These calculated values have been blurred a little, so none is exact

Task: estimate the approximate DFT-HSE06 result for an Al_Si-Cl_C pair in 4H-SiC (space group P63mc).
Answer: binding energy (positive if they attract) (Fermi level at mid-gap) 1.77 eV

Q: What does approximate DFT-HSE06 give for F on O's site next to a vacancy of Al in α-Al2O3 (space group R-3c) (remark: v_Al can rearrange into a lower defect)?
A: The binding energy (positive if they attract) (F_O(+1) + v_Al(-2) → F_O–v_Al(-1)) is 1.37 eV.

Q: What does approximate DFT-HSE06 give for a Ta_Mo-v_Mo pair in 2H-MoS2?
A: The binding energy (positive if they attract) (between neutral defects) is 0.01 eV.

Task: estimate the approximate DFT-HSE06 result for a Hf_In-Sn_In pair in monoclinic ZnGaInO4 (space group P2/m) (ordered arrangement of the alloy atoms).
Answer: binding energy (positive if they attract) (between neutral defects) -0.44 eV

Task: estimate the approximate DFT-HSE06 result for an Y_Hf-Y_Hf pair in monoclinic ordered Hf0.5Zr0.5O2 (space group Pc) (ordered arrangement of the alloy atoms).
Answer: binding energy (positive if they attract) (Fermi level at mid-gap) 0 eV

Q: What does approximate DFT-HSE06 give for an In_Hf-Ti_Hf pair in baddeleyite-type HfO2?
A: The binding energy (positive if they attract) (In_Hf(-1) + Ti_Hf(-2) → In_Hf–Ti_Hf(-3)) is -0.28 eV.

Task: estimate the approximate DFT-HSE06 result for a Be_Ga-Li_Ga pair in β-Ga2O3 (space group C2/m).
Answer: binding energy (positive if they attract) (Be_Ga(0) + Li_Ga(0) → Be_Ga–Li_Ga(0)) 0.43 eV

Task: estimate the approximate DFT-HSE06 result for a Be_In-Be_In pair in InP (remark: the host may rearrange around Be_In–Be_In(0)).
Answer: binding energy (positive if they attract) (between neutral defects) 0.54 eV

Q: What does approximate DFT-HSE06 give for an Al_Si-O_N pair in beta-Si3N4 (remark: the host may rearrange around O_N(0))?
A: The binding energy (positive if they attract) (between neutral defects) is 4.62 eV.

Q: What does approximate DFT-HSE06 give for a Be_Ga-Te_As pair in CuAu-type In0.5Ga0.5As (ordered arrangement of the alloy atoms)?
A: The binding energy (positive if they attract) (between neutral defects) is 0.93 eV.

Task: estimate the approximate DFT-HSE06 result for a Mg_Zr-Sr_Zr pair in m-ZrO2.
Answer: binding energy (positive if they attract) (Mg_Zr(-2) + Sr_Zr(-2) → Mg_Zr–Sr_Zr(-4)) -0.37 eV

Task: estimate the approximate DFT-HSE06 result for B on Ga's site next to Ca on Ga's site in wurtzite GaN (space group P63mc).
Answer: binding energy (positive if they attract) (B_Ga(0) + Ca_Ga(-1) → B_Ga–Ca_Ga(-1)) 0.55 eV